Learned estimates of DFT results for real and hypothetical materials (not first-principles results)

[ML-DFT-HSE06] CuCdO₂ (#65): predicted band gap = 1.87 eV
[an ML model of an optimally tuned hybrid with spin-orbit coupling] SrO₂ (#139): predicted band gap = 6.43 eV
[ML-DFT-HSE06] RbB₃S₅ (#29): predicted band gap = 3.93 eV
[ML-DFT-HSE06] RbAl₁₂PdS₂O₂₈ (#2): predicted band gap = 1.99 eV
[ML-DFT-HSE06] ordered Cs₁.₅Na₁.₅P (#156): predicted band gap = 0.95 eV
[ML-DFT-HSE06] LiGa(SO₄)₂ (#12): predicted band gap = 6.64 eV
[ML-DFT-HSE06] C₁₂H₁₀Cl₂HgF₄O₂ (#13): predicted band gap = 4.23 eV
[ML-DFT-HSE06] Ca3PbS4 (P63mc): predicted band gap = 2.41 eV
[ML-DFT-HSE06] ZrVN₂ (#123): predicted band gap = 0.16 eV
[ML-DFT-HSE06] C₅H₅O₄Cl (#4): predicted band gap = 4.80 eV
[ML-HSEsol] Ra₂₄Mo₈O₄₇Se (#1): predicted band gap = 2.67 eV
[ML-DFT-HSE06] Zn₅InGaO₈ (#11): predicted band gap = 2.64 eV
[an ML model of an optimally tuned hybrid with spin-orbit coupling] Np₂H₂TeS (#148): predicted band gap = 1.27 eV
[ML-DFT-HSE06] Cs2InGaTe4 (I-42m): predicted band gap = 1.81 eV
[ML-DD-r2SCANH] SrErCuTe₃ (#63) (remark: 4f levels left out): predicted band gap = 1.34 eV
[an ML model of an optimally tuned hybrid with spin-orbit coupling] Ba₂MgWO₆ (#225): predicted band gap = 4.93 eV
[ML-DFT-HSE06] Zr₂Re₂HgGe₃O₁₂ (#1): predicted band gap = 1.63 eV
[ML-DFT-HSE06] BH12C4N3 (P21/c): predicted band gap = 6.30 eV
[ML-DFT-HSE06] BaZrV₂O₈ (#57): predicted band gap = 4.64 eV
[ML-DFT-HSE06] C₈H₈CdN₆S₂ (#14): predicted band gap = 4.81 eV
[ML-DFT-HSE06] Ba₂MgO₃ (#70): predicted band gap = 3.99 eV
[ML-DFT-HSE06] Cu₂AgAsO₄ (#121): predicted band gap = 0.55 eV
[ML-G0W0 with spin-orbit coupling] AgBaScTe3 (C2/c): predicted band gap = 1.17 eV
[ML-DFT-HSE06] CoBe₂V₂O₈ (#147): predicted band gap = 3.67 eV
[ML-HSE06+D3] Cu₃WSe₅ (#194): predicted band gap = 0.00 eV
[ML-DFT-HSE06] AgPb₂Nb₃O₁₀ (#141): predicted band gap = 2.54 eV
[ML-GW (G0W0@HSE06)] TlScW₂O₈ (#15): predicted band gap = 4.92 eV
[ML-DFT-HSE06] KFeNi2SnCl11 (P21): predicted band gap = 2.75 eV
[ML-DFT-HSE06] Sr21La6O26 (Imm2): predicted band gap = 0.00 eV
[ML-DD-r2SCANH with spin-orbit coupling] Cs₂Sc(HPO₃)₂Cl (#147): predicted band gap = 8.87 eV
[ML-DFT-HSE06] Ti9S8 (Fm-3m): predicted band gap = 0.00 eV
[ML-DFT-HSE06] C₂H₁₂B₂N₂ (#14): predicted band gap = 7.59 eV